Surrogate-model predictions

{"formula": "tetragonal Nb₄O₅(101)/hexagonal NdGa₂(10-12) junction", "xc": "estimated r²SCAN+rVV10", "work of separation [J/m²]": 2.5}
{"formula": "hexagonal C(0001)/cubic TaC(100) junction", "xc": "estimated r²SCAN+rVV10", "work of separation [J/m²]": 0.6}
{"formula": "hexagonal Hf(0001)/hexagonal MnAs(10-10) junction", "xc": "estimated r²SCAN+rVV10", "work of separation [J/m²]": 3}
{"formula": "Ag(001)/GaPO₄(01−12) interface", "xc": "estimated r²SCAN+rVV10", "remark": "this method failed a lab check: a work of adhesion's change between two substrates", "work of separation [J/m²]": 0.5}
{"formula": "fcc Al(111)/orthorhombic Cu₃Ge(100) junction", "xc": "estimated r²SCAN+rVV10", "work of separation [J/m²]": 2.3}
{"formula": "hexagonal WC(10-11)/orthorhombic LaFeO₃(100) junction", "xc": "estimated r²SCAN+rVV10", "remark": "this method failed a lab check: work of separation", "work of separation [J/m²]": 3}
{"formula": "Fd-3m Ge(100) on Fm-3m SrF2(110)", "xc": "estimated r²SCAN+rVV10", "work of separation [J/m²]": 0.5}
{"formula": "Pb(111)/SrMoO₄(001) interface", "xc": "estimated r²SCAN+rVV10", "remark": "this method failed a lab check: a work of adhesion's change between two substrates", "work of separation [J/m²]": 0.4}
{"formula": "Imma BaAg2(112) on Fm-3m Ir(100)", "xc": "estimated r²SCAN+rVV10", "work of separation [J/m²]": 3}
{"formula": "Co(0001) on AlN(11−20) (wurtzite structure)", "xc": "estimated r²SCAN+rVV10", "remark": "this method failed its lab check", "work of separation [J/m²]": 2.2}
{"formula": "monoclinic In₂Ge₂O₇(010)/scheelite-type CaZnF₄(101) junction", "xc": "estimated r²SCAN+rVV10", "work of separation [J/m²]": 1.4}
{"formula": "CrB-type TaB(010)/orthorhombic SrSn(010) junction", "xc": "estimated r²SCAN+rVV10", "work of separation [J/m²]": 1.8}
{"formula": "TaN(10-10) (P-6m2)/hcp Lu(10-10) junction", "xc": "estimated r²SCAN+rVV10", "work of separation [J/m²]": 3.4}
{"formula": "413 MAX phase AlTi₄N₃(0001)/cubic Nb₃Pt(100) junction", "xc": "estimated r²SCAN+rVV10", "work of separation [J/m²]": 5}
{"formula": "body-centered tetragonal In(110)/tetragonal V₈N(100) junction", "xc": "estimated r²SCAN+rVV10", "work of separation [J/m²]": 2.9}
{"formula": "cubic ZrB₁₂(111)/C15 YRh₂(111) junction", "xc": "estimated r²SCAN+rVV10", "work of separation [J/m²]": 5.6}